Estimated by a model fitted to DFT

cubic Sc2O3 in Ia-3, Br on O's site next to F on O's site / ML-HSE06 (remark: shallow levels aren't counted) / transition level above valence band (+3/+2): 0.14 eV
wurtzite AlN in P63mc, Y on Al's site next to Zn on Al's site / ML-estimated HSE06 (remark: shallow levels aren't counted) / +1/0 ionization level above the VBM: 0.19 eV
HfZrO4 in Pc, one W atom in place of a host Hf atom adjacent to the Be-on-Hf substitution, an ordered alloy / surrogate HSE06 / energy lowering upon pairing, Be_Hf(0) + W_Hf(+2) → Be_Hf–W_Hf(+2): 0.58 eV
α-Al2O3, Ga on Al's site next to interstitial C / ML-HSE06 / binding energy for E_F pinned at the valence band's top: -0.02 eV
zinc-blende AlAs, Sb on the Al sublattice paired with the Al vacancy at nearest-neighbour distance / surrogate HSE06 / complex binding energy, Sb_Al(0) + v_Al(-2) → Sb_Al–v_Al(-2): 1.24 eV
hexagonal La2O3 in P-3m1, W on the La sublattice as a nearest neighbour of N substituting for O / estimated HSE06 / binding energy for N_O(-1) + W_La(+2) → N_O–W_La(+1): 1.32 eV
monoclinic ZrO2, interstitial Be next to interstitial N / ML-predicted HSE06 (remark: shallow levels aren't counted) / ε(+5/+4) above the valence band maximum: 0.81 eV
wurtzite GaN, nearest-neighbor pair of interstitial nickel and a gallium atom at an interstitial site / ML-estimated HSE06 (remark: shallow levels aren't counted) / thermodynamic charge transition level (0/-1) from the valence band: 3.14 eV
zinc-blende GaSb, substitutional Zn on the Ga site in the first coordination shell of Ba occupying one Ga site / estimated HSE06 / pair binding energy at total charge -2: -0.18 eV
Si in Fd-3m, interstitial In atom carrying total charge +3, diamond-cubic / estimated HSE06 / kinetic barrier to long-range diffusion: 1.26 eV
bixbyite In2O3, chlorine atom occupying an oxygen site next to a Na_i interstitial / ML-predicted HSE06 / binding energy at E_F = the conduction band's bottom: -0.29 eV
BN in F-43m, complex of Cu at an interstitial site and the F-on-N substitution at nearest-neighbour separation / ML-HSE06 / reaction energy gain for F_N(0) + Cu_i(0) → F_N–Cu_i(0): 2.44 eV
GaAs, 0 state of interstitially diffusing Fe, zinc-blende / ML-estimated HSE06 / diffusion barrier: 0.48 eV
4H-SiC, Al_Si-Ni_C complex / estimated HSE06 (remark: shallow levels aren't counted) / transition level for 0/-1 relative to the VBM: 1.98 eV
monoclinic HfO2, complex of Nb substituting for Hf and Nb on the Hf sublattice at nearest-neighbour separation / ML-estimated HSE06 / binding energy (positive if they attract) (Nb_Hf(+1) + Nb_Hf(+1) → Nb_Hf–Nb_Hf(+2)): -0.13 eV
2H-MoS2 in P63/mmc, Nb_Mo-Y_Mo complex / ML-HSE06 (remark: shallow levels aren't counted) / -2/-3 ionization level above the VBM: 1.04 eV
fluorite CeO2, substitutional La on the Ce sublattice next to a Ni_i interstitial / surrogate HSE06 (remark: shallow levels aren't counted) / CBM-referenced depth of ε(+2/+1): 2.47 eV
cubic BAs in F-43m, Ti_B-Li_i complex / ML-predicted HSE06 / binding energy (positive if they attract) (Fermi level at the valence band's top): -0.14 eV
rhombohedral LaAlO3, nearest-neighbor pair of a S_O substitution and Ba replacing a La atom / estimated HSE06 / binding energy evaluated at the valence band's top: 0.62 eV
monoclinic Ga2O3, Mo at a Ga site paired with a Ga_i interstitial / ML-estimated HSE06 / energy gain upon Mo_Ga(0) + Ga_i(+2) → Mo_Ga–Ga_i(+2): 0.87 eV
β-Si3N4 in P63/m, K_Si-V_N pair / estimated HSE06 / binding energy of the neutral pair: 6.03 eV
low quartz (SiO2), As at a site normally held by Si in the first coordination shell of the Cu interstitial / estimated HSE06 (remark: shallow levels aren't counted) / ε(+3/+2) − E_V: 0.39 eV
2H-WSe2, complex of Lu on the W sublattice and the W vacancy at nearest-neighbour separation / ML-HSE06 (remark: shallow levels aren't counted) / (-2/-3) level measured from the valence band maximum: 1.16 eV
germanium, Te on the Ge site next to a H atom at an interstitial site / estimated HSE06 / binding energy (Fermi level at mid-gap): 1.16 eV
fluorite CaF2, Cr on interstitial sites [+3] / surrogate r2SCAN / long-range migration barrier: 2.13 eV
anatase TiO2, Y occupying one Ti site and Te substituting for O on neighbouring sites / ML-predicted HSE06 (remark: shallow levels aren't counted) / E(+7/+5) − E_VBM: 1.09 eV
hafnon, HfSiO4, Ni atom at an interstitial site beside Ga in place of one Si atom / surrogate HSE06 / fixed-charge binding energy (q = +3): 0.98 eV
cubic Y2O3 in Ia-3, vacant O site beside P on the Y site / ML-predicted HSE06 / pair binding energy at total charge 0: 1.1 eV
rutile GeO2, interstitial C next to interstitial Cr / surrogate HSE06 (remark: shallow levels aren't counted) / energy of the +3/+2 transition below the conduction band bottom: 2.23 eV
B1 MgO, complex of Sn at a Mg site and a Fe atom at an interstitial site / ML-estimated HSE06 / binding energy (positive if they attract) (Sn_Mg(-1) + Fe_i(0) → Sn_Mg–Fe_i(-1)): 0.68 eV
ZrSiO4 in I41/amd, S in place of one O atom paired with a vacancy on the Zr site / ML-predicted HSE06 (remark: shallow levels aren't counted) / -2/-4 level, VBM-referenced: 3.34 eV
tetragonal SrTiO3, substitutional Y on the Ti site adjacent to the O_i defect / ML-estimated HSE06 (remark: shallow levels aren't counted) / (+2/+1) level measured from the valence band maximum: 0.52 eV